## β-Al0.75In0.25GaO3/β-In0.5Ga1.5O3 heterojunction, coherently strained to (010)-oriented β-AlIn0.5Ga0.5O3
an ML model of a dielectric-dependent hybrid with spin–orbit coupling results
remark: this method failed a lab check
ΔEv (β-Al0.75In0.25GaO3 relative to β-In0.5Ga1.5O3): 0.0 eV

## Mn6Si2B (P-62m)
ML-DFT-PBEsol results
intrinsic resistivity at 300 K: 48 μΩ-cm

## MgCl2O8 bilayer
ML-r2SCAN+rVV10 results
remark: this method failed a lab check
interlayer separation energy: 0.22 J/m2

## CsBiBe2Br8 (R-3)
ML-r2SCAN+rVV10 results
effective hole mass: 6 mₑ

## amorphous Si35Al33Sc32 oxide
ML-DFT (r2SCAN) results
remark: a learned potential made the glass
predicted bandgap energy with band tails included: 4.3 eV

## Fm-3m PbSe(110) on C2/m SrBi2O4(100)
ML-r2SCAN+rVV10 results
remark: this method failed a lab check
work of interfacial separation: 0.4 J/m2

## tilasite (CaMg(AsO4)F), S at the F position (SF), under the most favorable growth conditions for the defect
ML-r2SCAN with HSE06 band edges results
remark: further charges may be stable
defect formation energy with EF halfway between the VBM and CBM: 4.3 eV

## K2UBr2Cl4 (C2/m)
ML-r2SCAN and r2SCAN+rVV10 results
static dielectric constant κ: 6.5

## film of Ti (0001) (P63/mmc) on B (10-11) (R-3m)
ML-r2SCAN+rVV10 with HSE06 band edges results
remark: this method failed a lab check
n-SBH: 1.1 eV

## Al2Se2Te (C2/m), Pd on Al's site
ML-r2SCAN+rVV10 with HSE06 band edges results
remark: further charges may be stable
(0/-1) thermodynamic transition level above the valence band edge: 0.7 eV

## R-3m LaCuO2(01-12) on P-3m1 BaMg2As2(0001), fit 2
ML-r2SCAN+rVV10 results
remark: this method failed a lab check
work of interfacial separation: 1.0 J/m2

## amorphous Dy2Ti2O7 on Si3Ge
ML-r2SCAN with hybrid band edges results
remark: a learned potential made the glass; this method failed a lab check; 4f levels left out
ΔEc (Dy2Ti2O7 relative to Si3Ge): 1.1 eV

## Tl2PdCl4 (P4/mmm)
ML-hybrid DFT (HSE06) results
high-frequency dielectric constant: 3.6

## GdIr (Pm-3m)
ML-DFT (r2SCAN) results
predicted bandgap energy: 0.0 eV

## ScFeAu6O12 (C2/m)
ML-DFT (r2SCAN) results
K0: 120 GPa

## amorphous HfBaOx (Hf:Ba = 64:36)
ML-DFT (r2SCAN) results
remark: a learned potential made the glass
low-frequency dielectric constant: 16

## GeZr4O (C2/c), (201) surface
ML-DFT (r2SCAN) results
γ_surf: 1.8 J/m2

## RbKSe (Imm2)
ML-r2SCAN+rVV10 results
electron effective mass m*: 0.3 mₑ

## oxygen in nickel at 550 K
ML-DFT (r2SCAN) results
ΔG_seg (bulk → GB): -1.3 eV

## amorphous Ga–Te–Se (8 at.% Ga, 68 at.% Te and 24 at.% Se)
ML-r2SCAN+rVV10 results
remark: a learned potential made the glass
Young's modulus E: 20 GPa

## In0.3125Al0.375Ga0.3125As/In0.6875Al0.0625Ga0.25P heterojunction, coherently strained to (001)-oriented GaAs
ML-HSE06 with spin–orbit coupling results
remark: this method failed a lab check
ΔEc (In0.6875Al0.0625Ga0.25P relative to In0.3125Al0.375Ga0.3125As): 0.0 eV

## face-centered cubic zirconium, neutral vacancy (VZr), μ_Zr at the Zr-rich limit
ML-DFT (r2SCAN) results
formation enthalpy: 2.0 eV

## CaZr4Co3Ge5 (R-3m)
ML-DFT (r2SCAN) results
plasma frequency ωp: 1.8 eV

## 1L ZrS2 contacted by Pd (111)
ML-r2SCAN+rVV10 with HSE06 band edges results
remark: this method failed a lab check
n-SBH: 0.6 eV